crystal	symmetry	system	theory	remark	result
MgRhBi	Pm$\bar{3}$n	-	ML-r2SCAN	-	resistivity ρ at 300 K 27.2 μΩ cm
europium orthoarsenate	C2/c	-	ML-HSE06	-	optical dielectric constant 3.58
Li$_3$Y$_4$AgO$_2$S$_6$	C2/m	-	ML-r2SCAN	-	formation enthalpy -2.27 eV per atom
tetragonal ThNa₂I₂Cl₄	No. 139	-	ML-r²SCAN+rVV10	-	m$_h$* 1.87 m₀
(010) NiGeO$_3$ surface	Pna2$_1$	from the bulk band edges	ML-HSE06	-	IP 8.34 eV
SnNbO$_4$	Cm	$\mathrm{H_{i}}$	an ML model of the study of a defect (r²SCAN, against HSE06's band edges, with one trapped carrier's self-interaction removed)	further charges may be stable	ΔH$_f$ of the defect at E$_F$ = E$_{VBM}$ + E$_g$/2 in its most favorable growth limit 0.55 eV
Na$_2$FeRh$_3$O$_7$	P6$_3$/mmc	-	ML-r²SCAN+U	-	estimated bandgap energy 0.95 eV
(01$\bar{1}$3) PbSb$_4$Te$_4$ surface	P$\bar{3}$m1	-	ML-r2SCAN	-	γ$_{surf}$ 0.29 J m⁻²
Mg$_4$Co$_4$GeSb$_3$	P$\bar{4}$3m	-	ML-r²SCAN+rVV10	-	B$_0$ 90 GPa
LiVO$_2$(IrO$_3$)	P2$_1$2$_1$2$_1$	-	ML-r2SCAN	-	average electron effective mass 3.8 m₀
NbRh$_3$ on a GaAs(110) substrate	-	-	ML-r²SCAN with HSE06 band edges	this method failed a lab check	electron Schottky barrier 0.58 eV
Ga$_4$B$_4$As$_8$RuS	P1	-	ML-r²SCAN, quasi-harmonic to first order	-	direction-averaged linear expansion coefficient α$_L$(300 K) computed with the r2SCAN functional 6.0 ppm/°C
(001) KGeAsTe surface	C2/c	-	ML-r2SCAN	-	IP 4.44 eV
Pm-3m VIr3(110) on P-4m2 AlGaAs2(100) [zincblende (110)]	-	-	ML-r²SCAN+rVV10	this method failed a lab check	ideal work of separation (W$_{sep}$) 3.57 J m⁻²
Na4GeO4	P-1	Ca on Na's site	ML-r²SCAN with HSE06 band edges	further charges may be stable	(0/+1) defect level above the top of the valence band 4.49 eV
zinc-blende ZnTe(110)/SO$_2$(101) (P4$_1$2$_1$2) junction	-	-	ML-r²SCAN+rVV10	this method failed a lab check	ideal work of separation (W$_{sep}$) 0.26 J m⁻²
Gd$_{0.8}$Mg$_{0.2}$O$_{1.4}$ in contact with GaN	-	-	ML-r²SCAN with hybrid band edges	a learned potential made the glass; this method failed a lab check	electron injection barrier 1.35 eV
cubic TaN(100)/cubic SiGe(110)	-	-	ML-r²SCAN+rVV10 with HSE06 band edges	this method failed a lab check	electron Schottky barrier 1.17 eV
Sr6La12Nb3Pd2Au4	R3m	-	ML-r2SCAN	-	estimated bandgap energy 0.00 eV
Cs4BaBr6	Cmcm	-	ML-HSE06	-	optical dielectric constant 2.66
SrHfO$_3$/CaZr$_x$Sn$_{1-x}$O$_3$ (x = 0.5) heterojunction grown on KTaO$_3$(001)	-	-	an ML model of a dielectric-dependent hybrid + spin-orbit coupling	this method failed a lab check	VBM of the first layer relative to the second layer 0.19 eV
YScO3/AgTaO3 on AgTaO3(001)	-	-	an ML model of a dielectric-dependent hybrid + spin-orbit coupling	this method failed a lab check	VBM of the first layer relative to the second layer -0.65 eV
Tb3BiS4F4	C2/c	neutral S vacancy, S-rich	ML-r2SCAN	-	ΔE$_f$ 2.61 eV
(11$\bar{2}$0) Ba$_5$Ta$_4$O$_{15}$ surface	P$\bar{3}$c1	-	ML-r2SCAN	-	γ$_{surf}$ 1.01 J m⁻²
SrGaReGeO6	Pm	-	ML-r2SCAN	-	formation enthalpy -2.05 eV per atom
amorphous Hf$_{0.65}$Zr$_{0.35}$O$_x$N$_y$ (N/(N+O) = 0.2)	-	-	ML-r²SCAN with HSE06's shift	a learned potential made the glass; this method failed a lab check	estimated optical gap E$_{opt}$ from Tauc extrapolation 3.76 eV
amorphous Zn$_{0.55}$In$_{0.24}$Hf$_{0.18}$Al$_{0.03}$O$_{1.315}$	-	-	ML-r2SCAN	a learned potential made the glass	static dielectric constant 15.4
tetragonal ScVO$_4$(100)/hexagonal ZnO(0001)B, fit 2	-	-	ML-r²SCAN+rVV10 with HSE06 band edges	-	VBM of the film relative to the substrate -1.29 eV
Se impurity in Al at T = 750 K	-	-	ML-r2SCAN	-	grain boundary segregation free energy -0.88 eV
GdPu12	R-3m	-	ML-r2SCAN	-	rigidity modulus 32.7 GPa
amorphous Zr$_{0.7}$La$_{0.13}$Si$_{0.12}$Hf$_{0.05}$O$_{1.935}$	-	-	ML-r²SCAN+rVV10	a learned potential made the glass	ΔE$_f$ -3.62 eV per atom
largely disordered BeW on amorphous HfSiO4 with 7 O/nm² between them	-	-	ML-r2SCAN	a learned potential made the glass	unrelaxed work of separation 1.43 J m⁻²